Estimated by a model fitted to DFT

Os(0001) in contact with LaScO$_{3}$(010)
functional: estimated r2SCAN+rVV10
remark: this method failed a lab check: a work of adhesion's change between two substrates
work of separation (WoS): 1.47 J/m^2

hexagonal Nb$_{2}$GaC(0001)/monoclinic Bi$_{2}$O$_{3}$(010) interface
functional: estimated r2SCAN+rVV10
remark: this method failed a lab check: work of separation
work of interfacial separation: 1.82 J/m^2

CuZn(110) on Sr-ended SrVO3(001) (cubic perovskite structure)
functional: estimated r2SCAN+rVV10
remark: this method has passed no lab check, and failed one on pairs that react
work of separation (WoS): 0.96 J/m^2

hexagonal Nb$_{3}$Se$_{4}$(11$\bar{2}$0)/cubic V$_{3}$Sb(111) interface
functional: estimated r2SCAN+rVV10
work of interfacial separation: 2.18 J/m^2

cubic Co$_{2}$FeAl(100)/orthorhombic InS(100) interface
functional: estimated r2SCAN+rVV10
remark: this method failed a lab check: work of separation
work of interfacial separation: 2.28 J/m^2

orthorhombic Y$_{4}$C$_{5}$(110)/tetragonal NbRu(110) interface
functional: estimated r2SCAN+rVV10
work of interfacial separation: 3.14 J/m^2

orthorhombic Fe$_{3}$Al$_{2}$Si$_{4}$(010)/hexagonal BaAg$_{5}$(11$\bar{2}$1) interface
functional: estimated r2SCAN+rVV10
work of interfacial separation: 1.98 J/m^2

orthorhombic ZrPtGe(100)/tetragonal BaSrTi$_{2}$O$_{6}$(110) [perovskite (100)] interface
functional: estimated r2SCAN+rVV10
remark: this method failed a lab check: work of separation
work of interfacial separation: 3.32 J/m^2

tetragonal PbClF(001)/orthorhombic InOF(101) interface
functional: estimated r2SCAN+rVV10
work of interfacial separation: 0.45 J/m^2

P63/mmc Ti2AlN(0001) on P-3m1 TiTe2(0001)
functional: estimated r2SCAN+rVV10
work of interfacial separation: 2.25 J/m^2

Pt(111) on NbN(110) (rock salt structure)
functional: estimated r2SCAN+rVV10
remark: this method has passed no lab check, and failed one on pairs that react
work of separation (WoS): 4.32 J/m^2

Sr(111) in contact with LaAlO$_{3}$(10$\bar{1}$0)
functional: estimated r2SCAN+rVV10
remark: this method failed a lab check: a work of adhesion's change between two substrates
work of separation (WoS): 0.94 J/m^2